Estimated by a model fitted to DFT

When substitutional Y on the Zr site paired with substitutional Na on the Si site in zircon (ZrSiO4) is calculated with ML-estimated hybrid DFT (HSE06), the association energy for neutral defects (positive means attraction) is 1.47 eV. When B on Ga's site next to La on Ga's site in zinc-blende GaAs [F-43m] is calculated with ML-predicted hybrid DFT (HSE06), the association energy for (B_{Ga}-La_{Ga})^0 formed from B_{Ga}^0 + La_{Ga}^0 (positive means attraction) is 0.28 eV. When substitutional Se on the O site paired with substitutional As on the Si site in α-quartz SiO2 is calculated with ML-hybrid DFT (HSE06), the association energy for (As_{Si}-Se_{O})^1+ formed from As_{Si}^1+ + Se_{O}^0 (positive means attraction) is 1.01 eV. We ran ML-estimated hybrid DFT (HSE06) on substitutional Sr on the Zn site paired with substitutional Ga on the S site in zinc-blende ZnS [No. 216] and found that its association energy for (Ga_{S}-Sr_{Zn})^3+ formed from Ga_{S}^3+ + Sr_{Zn}^0 (positive means attraction) is 0.49 eV. We ran ML-predicted hybrid DFT (HSE06) on interstitial Cr paired with substitutional Zr on the Hf site in m-HfO2 and found that its association energy for (Zr_{Hf}-Cr_{i})^2- formed from Zr_{Hf}^0 + Cr_{i}^2- (positive means attraction) is 0.22 eV. We ran surrogate hybrid DFT (HSE06) on a Ga vacancy paired with substitutional Te on the O site in monoclinic InGaZnO4 [No. 10] (an ordered alloy) and found that its association energy for (Te_{O}-V_{Ga})^1+ formed from Te_{O}^1+ + V_{Ga}^0 (positive means attraction) is 5.22 eV. When interstitial Na paired with substitutional C on the O site in alpha-Al2O3 is calculated with ML-hybrid DFT (HSE06), the association energy for neutral defects (positive means attraction) is 5.23 eV. We ran ML-hybrid DFT (HSE06) on substitutional W on the Ga site paired with substitutional F on the N site in GaN and found that its association energy for (F_{N}-W_{Ga})^2+ formed from F_{N}^1+ + W_{Ga}^1+ (positive means attraction) is 0.54 eV. We ran surrogate hybrid DFT (HSE06) on a C vacancy paired with Si on the C site in 4H-SiC and found that its association energy for (Si_{C}-V_{C})^2- formed from Si_{C}^0 + V_{C}^2- (positive means attraction) is 1.37 eV. When substitutional Cd on the Ga site paired with substitutional Ca on the Ga site in GaSb is calculated with ML-predicted hybrid DFT (HSE06), the association energy for neutral defects (positive means attraction) is 0.01 eV. When substitutional O on the S site paired with substitutional Na on the Mo site in 2H-MoS2 is calculated with ML-estimated hybrid DFT (HSE06), the association energy for (Na_{Mo}-O_{S})^0 formed from Na_{Mo}^1- + O_{S}^0 + h⁺ (positive means attraction) is 1.13 eV. When substitutional Y on the Zr site paired with substitutional Fe on the Zr site in monoclinic ordered Hf0.5Zr0.5O2 [No. 7] (an ordered alloy) is calculated with ML-hybrid DFT (HSE06), the association energy for (Fe_{Zr}-Y_{Zr})^0 formed from Fe_{Zr}^1+ + Y_{Zr}^1- (positive means attraction) is 0.29 eV. We ran surrogate hybrid DFT (HSE06) on B on Y's site next to interstitial Fe in cubic Y2O3 [Ia-3] and found that its association energy for (B_{Y}-Fe_{i})^1- formed from B_{Y}^1- + Fe_{i}^0 (positive means attraction) is 1.29 eV. We ran ML-hybrid DFT (HSE06) on interstitial Be paired with an Al vacancy in AlN and found that its association energy for (V_{Al}-Be_{i})^1+ formed from V_{Al}^1- + Be_{i}^2+ (positive means attraction) is 3.95 eV. When interstitial Fe paired with substitutional Fe on the Ga site in beta-Ga2O3 is calculated with ML-estimated hybrid DFT (HSE06), the association energy for E_F at midgap (positive means attraction) is 0.26 eV. We ran ML-predicted hybrid DFT (HSE06) on substitutional Sr on the Si site paired with substitutional Li on the Si site in β-Si3N4 and found that its association energy for E_F at the CBM (positive means attraction) is -2.02 eV.